ZnIrRhV(110) slab (F-43m, no. 216) | ML-r²SCAN | E_vac − EF: 4.80 eV
Sc5Sn3 (P63/mcm), (0001) surface | ML-r²SCAN | E_vac − EF: 2.88 eV
Mn2SiN(101) slab (C2/m, no. 12) | ML-r²SCAN | E_vac − EF: 4.25 eV
Pb5Cu3Sr2(110) slab (P-4m2, no. 115) | ML-r²SCAN | E_vac − EF: 3.59 eV
Cu2F(0001) slab (P-3m1, no. 164) | ML-r²SCAN | E_vac − EF: 5.84 eV
MoTe(10-11) slab (R-3, no. 148) | ML-r²SCAN | E_vac − EF: 5.07 eV
CaCr4Pd16Au4S10 (R-3m), (10-14) surface | ML-r²SCAN | E_vac − EF: 4.79 eV
Bi3Sr7(103) slab (I4/mmm, no. 139) | ML-r2SCAN+rVV10 | E_vac − EF: 2.54 eV
Al2Sc3Zr12Ge6N2(001) slab (Pmmm, no. 47) | ML-r²SCAN | E_vac − EF: 3.20 eV
W2Pd(21-30) slab (P63/mmc, no. 194) | ML-r²SCAN | E_vac − EF: 4.53 eV
PdAu2Sn4 (R-3m), (0001) surface | ML-r²SCAN | E_vac − EF: 4.27 eV
VNiRhPt (I-4m2), (001) surface | ML-r²SCAN | E_vac − EF: 4.65 eV
RhPt2SnCu2Y(10-13) slab (P63/mmc, no. 194) | ML-r2SCAN+rVV10 | E_vac − EF: 4.27 eV
RhBa5P(102) slab (P21/m, no. 11) | ML-r2SCAN+rVV10 | E_vac − EF: 2.30 eV
Ir3Ni3Ca2Sr(10-2) slab (C2/m, no. 12) | ML-r²SCAN | E_vac − EF: 3.08 eV
Y4Fe2In5 (P21/m), (001) surface | ML-r²SCAN | E_vac − EF: 3.84 eV
Al2ScZr(111) slab (P4/mmm, no. 123) | ML-r²SCAN | E_vac − EF: 4.06 eV
AlY2Si(010) slab (P21/m, no. 11) | ML-r²SCAN | E_vac − EF: 2.71 eV
Cs3Tb(110) slab (Pm-3m, no. 221) | ML-r²SCAN | E_vac − EF: 2.00 eV
Pd7Ga2O6(010) slab (C2/m, no. 12) | ML-r²SCAN | E_vac − EF: 5.11 eV
NiPr3Te(130) slab (Cmcm, no. 63) | ML-GGA-PBEsol | E_vac − EF: 3.07 eV
PtAg (R-3m), (01-12) surface | ML-r²SCAN | E_vac − EF: 4.95 eV
CaLa2Sb4(110) slab (P-4m2, no. 115) | ML-r2SCAN+rVV10 | E_vac − EF: 4.04 eV
Pd4BaP2(201) slab (P42/mnm, no. 136) | ML-r²SCAN | E_vac − EF: 3.53 eV
Mg2Cu2As3 (P63/mmc), (0001) surface | ML-r²SCAN | E_vac − EF: 4.38 eV
Rb2MgSc2(111) slab (P4/mbm, no. 127) | ML-r²SCAN | E_vac − EF: 2.30 eV
CdPd2Y2(201) slab (P4/mbm, no. 127) | ML-DFT-LDA | E_vac − EF: 3.71 eV
Nb4P3 (P-1), (001) surface | ML-r²SCAN | E_vac − EF: 4.16 eV
Mg4Sc5La(001) slab (P4/mmm, no. 123) | ML-DFT-LDA | E_vac − EF: 2.99 eV
InZn3Ag4(011) slab (Immm, no. 71) | ML-r²SCAN | E_vac − EF: 4.28 eV
GaPd2Pr(011) slab (Pnma, no. 62) | ML-r²SCAN | E_vac − EF: 2.74 eV
Pr6P5(10-1) slab (C2/m, no. 12) | ML-GGA-PBEsol | E_vac − EF: 3.30 eV